Machine-learning estimates, not calculations

HfO2 (Pca21), Lu migration by the vacancy mechanism, polar orthorhombic, on Hf's site, paired with a vacancy of Hf, charge -5 by ML-estimated r²SCAN → migration barrier 2.93 eV
Sc2O3 (Ia-3), Se migration by the vacancy mechanism, bixbyite, on O's site, paired with a vacancy of O, charge +2 by estimated HSE06 → migration barrier 2.22 eV